A fitted model's guesses for real and hypothetical materials (not calculations):

ML-DFT (r2SCAN) gives orthorhombic LaU$_{4}$Te$_{2}$ in Cmcm, no. 63 an elastic stiffness C13 of 43 GPa.
ML-DFT (r2SCAN) gives Se2RuZn2 in C2/m an elastic stiffness C13 of 38 GPa.
ML-DFT (r2SCAN) gives orthorhombic Ga$_{4}$RhFePd$_{2}$ in Amm2, no. 38 an elastic stiffness C13 of 124 GPa.
ML-DFT (r2SCAN) gives EuIrSi3 in I4mm an elastic stiffness C13 of 82 GPa.
ML-DFT (r2SCAN) gives hexagonal Zn$_{3}$Zr$_{5}$O in P6$_{3}$/mcm, no. 193 an elastic stiffness C13 of 78 GPa.
ML-r2SCAN+rVV10 predicts that NpSe2Br4 in P-1 has an elastic stiffness C13 of 9 GPa.
ML-DFT (r2SCAN) gives trigonal Zr$_{2}$MnAg$_{2}$S$_{6}$ in P$\bar{3}$, no. 147 an elastic stiffness C13 of 42 GPa.
ML-DFT (r2SCAN) predicts that Ir7Si4Pd3 in P63/m has an elastic stiffness C13 of 203 GPa.
ML-r2SCAN+rVV10 predicts that monoclinic In$_{2}$ZnTe$_{2}$Se$_{2}$ in C2, no. 5 has an elastic stiffness C13 of 24 GPa.
ML-DFT (r2SCAN) predicts that rhombohedral PbAc$_{2}$SrO$_{6}$ in R3, no. 146 has an elastic stiffness C13 of 64 GPa.
ML-r2SCAN+rVV10 gives C6H20I4Cl2O2Pb in P21/c an elastic stiffness C13 of 9 GPa.
ML-DFT (r2SCAN) predicts that PdZrTe in P4/nmm has an elastic stiffness C13 of 48 GPa.
ML-DFT (r2SCAN) gives KSeF₅ in No. 9 an elastic stiffness C13 of 11 GPa.
ML-DFT (r2SCAN) gives monoclinic O$_{4}$Ni$_{2}$Ga$_{3}$ in C2/m, no. 12 an elastic stiffness C13 of 86 GPa.
ML-r2SCAN+rVV10 gives trigonal ScK$_{7}$Si$_{7}$S$_{19}$ in P312, no. 149 an elastic stiffness C13 of 14 GPa.
ML-DFT (r2SCAN) gives YPt2Al5 in Immm an elastic stiffness C13 of 79 GPa.
ML-r2SCAN+U predicts that Bi2MnMgO6 in P1 has an elastic stiffness C13 of 56 GPa.
ML-DFT (r2SCAN) gives triclinic Ni$_{2}$Sc$_{3}$Ge$_{4}$ in P$\bar{1}$, no. 2 an elastic stiffness C13 of 59 GPa.
ML-r2SCAN+U predicts that monoclinic MnVSb$_{2}$O$_{8}$ in P2$_{1}$/m, no. 11 has an elastic stiffness C13 of 110 GPa.
ML-DFT (r2SCAN) gives La3MnAlS7 in P63 an elastic stiffness C13 of 47 GPa.
ML-r2SCAN+U gives tetragonal MnCuBa$_{14}$O$_{16}$ in P4/mmm, no. 123 an elastic stiffness C13 of 50 GPa.
ML-DFT (r2SCAN) gives orthorhombic ZrSc$_{4}$In in Amm2, no. 38 an elastic stiffness C13 of 39 GPa.
ML-r2SCAN+rVV10 gives triclinic TlDy$_{4}$Cs$_{3}$Se$_{2}$S$_{6}$ in P$\bar{1}$, no. 2 an elastic stiffness C13 of 23 GPa.
ML-DFT (r2SCAN) gives Th3Co2Ni4Au6 in R3 an elastic stiffness C13 of 108 GPa.
ML-DFT (r2SCAN) gives triclinic ordered Ba$_{9.5}$Sr$_{0.5}$Zn in P1, no. 1 an elastic stiffness C13 of 2 GPa.
ML-DFT (r2SCAN) gives monoclinic CuBiTe in C2/m, no. 12 an elastic stiffness C13 of 19 GPa.
ML-DFT (r2SCAN) predicts that hexagonal Co$_{3}$CaGe$_{2}$ in P6$_{3}$/mmc, no. 194 has an elastic stiffness C13 of 40 GPa.
ML-DFT (r2SCAN) gives rhombohedral ordered Ti$_{0.5}$Zr$_{0.5}$C$_{12}$ in R$\bar{3}$m, no. 166 an elastic stiffness C13 of 43 GPa.
ML-DFT (r2SCAN) gives SrHo2Al4Ga2 in Imm2 an elastic stiffness C13 of 35 GPa.
ML-DFT (r2SCAN) predicts that monoclinic ZnOs$_{2}$F$_{6}$ in P2$_{1}$/c, no. 14 has an elastic stiffness C13 of 34 GPa.
ML-DFT (r2SCAN) gives orthorhombic AlCr$_{3}$ in Immm, no. 71 an elastic stiffness C13 of 38 GPa.
ML-r2SCAN+rVV10 predicts that triclinic Sn$_{3}$AgCu$_{3}$Ba$_{8}$ in P1, no. 1 has an elastic stiffness C13 of 14 GPa.